Estimates, from a fitted model

For each compound: ML-estimated hardness [GPa]; ML-estimated bulk modulus [GPa]
ZrCu5Au2 = 4.50 146
GdO₆ = 2.84 32.0
Zr₂P = 10.0 137
Na₄AlN₃ = 3.45 53
NGe2 = 6.7 67
Mn0.9Fe0.1 = 5.6 114
InAs0.97P0.03 = 3.83 59
GaFe₂B₂ = 8.7 165